The following values are all machine-learning estimates of the named functional's results, rather than calculations or measurements. Some random noise has been added.

If you need the segregation energy per dopant atom for the N-on-Si substitution where Ti meets Si(001) (remark: an idealized interface), ML-predicted DFT (r2SCAN) gives -3.3 eV.
The ML-predicted hybrid DFT (HSE06) prediction for the neutral-interstitial binding energy of a vacant site bordered by four Mg in substitutional positions in diamond-cubic Ge (Fd-3m) with the Cu_i defect attached is 2.0 eV.
As for a vacancy of Ti next to Sn on Ti's site in rutile TiO2 (P42/mnm), the binding energy (positive means attraction) for neutral defects with ML-predicted hybrid DFT (HSE06) comes out at -0.1 eV.
Using ML-predicted DFT (r2SCAN), we find that the segregation energy (best interface site versus semiconductor bulk, negative values favour pile-up) for interstitial H in the interfacial region of Na/Si(110) (remark: an idealized interface) is -1.5 eV.
The ML-predicted hybrid DFT (HSE06) prediction for the binding energy (positive if they attract) (between neutral defects) of the tungsten-palladium pair (WGe–PdGe) in Ge is 0.9 eV.
The ML-predicted DFT (r2SCAN) data give the segregation energy per dopant atom for Mg substituting for Si at the boundary between Si(111) and a film of PtGe (remark: an idealized interface) as about -2.49 eV.
The Eb for neutral defects (positive if bound) obtained with ML-predicted hybrid DFT (HSE06) for W_i-Pd_i in hafnon (hafnium orthosilicate) is 1.4 eV.
The table lists the ML-predicted hybrid DFT (HSE06) binding energy for neutral pair from neutral constituents (isolated defects minus complex) for As on N's site next to interstitial Au in BN (F-43m) as about 1.4 eV.
